Estimated by a model fitted to DFT

Fm-3m Cu(100) on I4/mmm TaNi2(112) by ML-r2SCAN+rVV10 -> interfacial work of separation 3.5 J/m2
film of hexagonal Zr(10-10) on rhombohedral ScAlCO(01-12) by ML-r2SCAN+rVV10 (remark: this method failed a lab check: work of separation) -> interfacial work of separation 2.4 J/m2
film of L12 ScRh₃(100) on orthorhombic BiTi₈O₇(010) by ML-r2SCAN+rVV10 -> interfacial work of separation 3.7 J/m2
film of monoclinic TaSb₂(001) on trigonal Hf₂N₂S(01-11) by ML-r2SCAN+rVV10 (remark: this method failed a lab check: work of separation) -> interfacial work of separation 1.8 J/m2